Surrogate-model predictions

ZrH2(112) [I4/mmm] grown on Sn(100) [I41/amd]
functional: ML-r2SCAN+rVV10
W_sep: 1.9 J m⁻²

WB(001) [I41/amd] grown on PbS(110) [Fm-3m]
functional: ML-r2SCAN+rVV10
remark: this method failed a lab check: work of separation
W_sep: 1.2 J m⁻²

Co2MnSn(111) [Fm-3m] grown on NiS(11-20) [R3m]
functional: ML-r2SCAN+rVV10
W_sep: 2.9 J m⁻²

Zr3Te(110) [I-4] grown on ThO2(110) [Fm-3m]
functional: ML-r2SCAN+rVV10
remark: this method failed a lab check: work of separation
W_sep: 1.8 J m⁻²

V2AlC(0001) [P63/mmc] grown on Ag3Sn(100) [Pmmn]
functional: ML-r2SCAN+rVV10
W_sep: 3.5 J m⁻²

MoTe2(001) [P21/m] grown on LiC(011) [Immm]
functional: ML-r2SCAN+rVV10
remark: this method failed a lab check: work of separation
W_sep: 0.3 J m⁻²

Ti4O5(101) [I4/m] grown on In(101) [I4/mmm]
functional: ML-r2SCAN+rVV10
W_sep: 2.2 J m⁻²

NbGa3(001) [I4/mmm] grown on InN(11-20) [P63mc]
functional: ML-r2SCAN+rVV10
remark: this method failed a lab check: work of separation
W_sep: 2 J m⁻²

Cr5B3(101) [I4/mcm] grown on MgAg(110) [Pm-3m]
functional: ML-r2SCAN+rVV10
W_sep: 2.9 J m⁻²

CdTe(100) [F-43m] grown on SrHCl(001) [P4/nmm]
functional: ML-r2SCAN+rVV10
W_sep: 0.2 J m⁻²

Cu3Al(021) [Pmmn] grown on Mo2N(001) [I41/amd]
functional: ML-r2SCAN+rVV10
W_sep: 2.9 J m⁻²

HfIr3(111) [Pm-3m] grown on B13C2(0001) [R-3m]
functional: ML-r2SCAN+rVV10
W_sep: 5.9 J m⁻²

Ta2N(11-2-1) [P-31m] grown on MnPt(101) [P4/mmm]
functional: ML-r2SCAN+rVV10
W_sep: 3.7 J m⁻²

Pm-3m LaPb3(111) on Pm-3m MgAg(111)
functional: ML-r2SCAN+rVV10
W_sep: 1.5 J m⁻²

Ba2OTe(001) [P4/nmm] grown on MoS2(0001) [P63/mmc]
functional: ML-r2SCAN+rVV10
W_sep: 0.4 J m⁻²

Sc4C3(100) [I-43d] grown on ZrO2(001) [P42/nmc]
functional: ML-r2SCAN+rVV10
W_sep: 2 J m⁻²